Estimated by a model fitted to DFT

Formula & Theory & Remark & Work of separation [J m⁻²] \\
\hline
cubic SrO(100)/hexagonal LiO(0001) stack & ML-predicted r²SCAN+rVV10 & - & 1.15 \\
Cmcm CaAg(010) on Fm-3m DyH2(110) & ML-predicted r²SCAN+rVV10 & - & 1.05 \\
AgMg(110)/RuO$_2$(110) (rutile type) & ML-predicted r²SCAN+rVV10 & this method has passed no lab check, and failed one on pairs that react & 2.69 \\
body-centered tetragonal In(110)/cubic PdCu$_3$(100) stack & ML-predicted r²SCAN+rVV10 & - & 2.53 \\
Fm-3m PaN(100) on I-42m Ag2BaGeS4(001) & ML-predicted r²SCAN+rVV10 & this method failed a lab check: work of separation & 1.74 \\
trigonal SrMg$_2$As$_2$(0001)/trigonal CaZn$_2$P$_2$(10$\bar{1}$1) stack & ML-predicted r²SCAN+rVV10 & - & 0.91 \\
MAX-phase Ti$_2$AlN(10$\bar{1}$0)/cubic NbC(100) stack & ML-predicted r²SCAN+rVV10 & - & 1.72 \\
hexagonal Be(0001)/cubic Rb$_2$O(100) stack & ML-predicted r²SCAN+rVV10 & this method failed a lab check: work of separation & 0.63 \\
Fm-3m Ni(111) on P213 CoSi(111) & ML-predicted r²SCAN+rVV10 & - & 4.06 \\
tetragonal AlGaAs$_2$(112) [zincblende (110)]/cubic AlP(100) stack & ML-predicted r²SCAN+rVV10 & - & 1.49 \\
cubic TiW(110) [bcc (110)]/hexagonal ZrNi$_3$(0001) stack & ML-predicted r²SCAN+rVV10 & - & 4.56 \\
tetragonal Ba$_3$In$_2$O$_6$(001)/cubic TiCoSb(100) stack & ML-predicted r²SCAN+rVV10 & - & 1.38 \\
antifluorite Ir$_2$P(111)/orthorhombic SrZnO$_2$(001) stack & ML-predicted r²SCAN+rVV10 & this method failed a lab check: work of separation & 1.61 \\
body-centered tetragonal In(001)/hexagonal PdTe(10$\bar{1}$1) stack & ML-predicted r²SCAN+rVV10 & - & 1.53 \\
hexagonal Dy(10$\bar{1}$0)/tetragonal Ti$_4$O$_5$(100) stack & ML-predicted r²SCAN+rVV10 & - & 2.77 \\
La(111)/HfC(110) (rock salt type) & ML-predicted r²SCAN+rVV10 & this method has passed no lab check, and failed one on pairs that react & 3.72 \\
P63/mcm Zr5Si3(10-10) on Fm-3m Pt(110) & ML-predicted r²SCAN+rVV10 & - & 5.9 \\
C15 HfMo$_2$(110)/orthorhombic Y$_3$TaO$_7$(100) stack & ML-predicted r²SCAN+rVV10 & this method failed a lab check: work of separation & 2.7 \\
hexagonal Pt$_2$B(0001)/cubic LaMg$_2$(111) stack & ML-predicted r²SCAN+rVV10 & - & 3.77 \\
Pnma PdGe(011) on Pnma PtGe(001) & ML-predicted r²SCAN+rVV10 & - & 2.47 \\
orthorhombic AlO$_2$H(100)/rock-salt MgO(100) stack & ML-predicted r²SCAN+rVV10 & - & 0.66 \\
FeB-type ZrGe(001)/fcc Pt(111) stack & ML-predicted r²SCAN+rVV10 & - & 3.8 \\
hexagonal Nb$_2$AlC(0001)/hexagonal TaSi$_2$(10$\bar{1}$0) stack & ML-predicted r²SCAN+rVV10 & - & 4.34 \\
cubic Fe$_4$N(100)/cubic KMgF$_3$(100) stack & ML-predicted r²SCAN+rVV10 & this method failed a lab check: work of separation & 1.1 \\